Neural-network predictions for materials that may not exist.

Calculations on the BeS(110) (F$\bar{4}$3m)/Lu$_{2}$WO$_{6}$(001) (P2/c) heterojunction with ML-r2SCAN+rVV10 with HSE06 band edges yield a ΔE$_{v}$ (BeS relative to Lu$_{2}$WO$_{6}$) of 2.28 eV.
With ML-r²SCAN, we obtain for tetragonal Hf$_{2}$Cu$_{2}$Al (P4/mbm) a plasma frequency of 3.46 eV.
Calculations on (Sn,Tl)O$_{x}$-inserted amorphous SiO$_{2}$/HfO$_{2}$ (inserted cations: 75% Sn, 25% Tl) with ML-r²SCAN (remark: a learned potential made the glass; this method failed a lab check; the HfO2 is largely crystalline) yield a threshold voltage shift of -0.335 V.
Calculations on the SrMoO$_{3}$(110)–CuAu(101) interface with ML-r2SCAN+rVV10 (remark: this method failed a lab check) yield an interfacial work of separation of 1.38 J/m2.
Calculations on GaSe monolayer on a W(110) electrode with ML-r2SCAN+rVV10 yield a work of adhesion W$_{adh}$ for rigid separation of 1.78 J/m2.
Calculations on orthorhombic Ti$_{3}$GaO (Pnma) with ML-GGA-PBEsol yield a modulus of elasticity in shear of 82 GPa.
With ML-optB86b-vdW, we obtain for tetragonal NbTe$_{4}$ (P4/mcc) a ΔE$_{f}$ of -0.29 eV per atom.
Calculations on monolayer PtSe2 on IrO2(110) with ML-r2SCAN+rVV10 yield a work of adhesion W$_{adh}$ for rigid separation of 0.77 J/m2.
Calculations on Mg4Sn3PbCl6F18 (I222) with ML-PBEsol+U (remark: without LO-TO splitting) yield a highest Γ-point phonon frequency of 588 cm⁻¹.
Calculations on the ZrN(110)–La(111) interface with ML-r2SCAN+rVV10 (remark: this method failed a lab check) yield an interfacial work of separation of 3.11 J/m2.
With ML-r²SCAN, we obtain for the (Nb_C + C_Nb) defect complex in hexagonal Nb$_{4}$GaC$_{2}$P (P$\bar{6}$m2) (charge: 0) an antisite pair formation energy (nearby sites) of 7.67 eV.
Calculations on calcium in copper at 850 K with ML-r²SCAN yield a free energy of grain boundary segregation of -1.33 eV.
Calculations on antisite F on the O sublattice in monoclinic Ba$_{2}$Ti$_{4}$O$_{9}$F$_{2}$ (C2/m) (in the growth that favours it most) with ML-r2SCAN with HSE06 band edges (remark: further charges may be stable) yield a defect formation enthalpy with the Fermi energy at midgap of -1.25 eV.
Calculations on AgZrSnS4 (Imma) with ML-r²SCAN yield a plasma frequency of 2.37 eV.
Calculations on the Xe(100) (Fm$\bar{3}$m)/GeSb$_{2}$Te$_{4}$(0001) (R$\bar{3}$m) heterojunction with ML-r2SCAN+rVV10 with HSE06 band edges yield a ΔE$_{v}$ (Xe relative to GeSb$_{2}$Te$_{4}$) of -3.50 eV.
With an ML model of a dielectric-dependent hybrid with spin–orbit coupling, we obtain for the KNbO$_{3}$/BiAlO$_{3}$ interface, strained to NdScO$_{3}$ (001) (remark: this method failed a lab check) a ΔE$_{v}$ (KNbO$_{3}$ relative to BiAlO$_{3}$) of -0.34 eV.
With ML-r2SCAN+rVV10, we obtain for Fm-3m MgO(100) on Pm-3m CsHgF3(100) (remark: this method failed a lab check) an interfacial work of separation of 1.17 J/m2.
With ML-r²SCAN, we obtain for a dilute solid solution of iridium in hexagonal Y (P6/mmm) a solution enthalpy referenced to the pure solute element of -1.12 eV.
Calculations on C replacing O in orthorhombic SrY$_{2}$O$_{4}$ (Cmcm) (in the growth that favours it most) with ML-r2SCAN with HSE06 band edges (remark: further charges may be stable) yield a defect formation enthalpy with the Fermi energy at midgap of 3.04 eV.
Calculations on orthorhombic Sc$_{2}$Mo$_{3}$O$_{12}$ (Pbcn) with ML-r²SCAN yield a static dielectric constant ε$_{0}$ of 8.8.
Calculations on monoclinic Sc$_{2}$TeSe$_{2}$ (C2/m) with ML-r2SCAN+rVV10 (remark: without LO-TO splitting) yield a highest Γ-point phonon frequency of 287 cm⁻¹.
With ML-r²SCAN, we obtain for hexagonal Ni$_{6}$CdAlB$_{4}$ (10$\bar{1}$1) (P6$_{4}$22) a DFT-r2SCAN adsorption energy of atomic hydrogen of -0.65 eV.
With an ML model of a dielectric-dependent hybrid with spin–orbit coupling, we obtain for β-Al1.5Ga0.5O3/β-AlIn0.5Ga0.5O3 on β-Al0.25Ga1.75O3(−201) (remark: this method failed a lab check) a ΔE$_{v}$ (β-Al$_{1.5}$Ga$_{0.5}$O$_{3}$ relative to β-AlIn$_{0.5}$Ga$_{0.5}$O$_{3}$) of -0.62 eV.
Calculations on Pt3In on InAs(001) with ML-r²SCAN yield an interfacial energy σ of 0.43 J/m2.